Output of a DFT surrogate for known or invented materials (not simulated directly).

We ran ML-r2SCAN+rVV10 on amorphous Hf49Al36La15 oxide (remark: a learned potential made the glass) and found that its material density is 7.07 g/cm^3.
When monoclinic Bi2 Fe7 K1 Na2 O20 Sb2 (P2_1/m, no. 11) is calculated with ML-r2SCAN+U, with HSE06's ε∞, the total (electronic + ionic) dielectric constant is 19.3.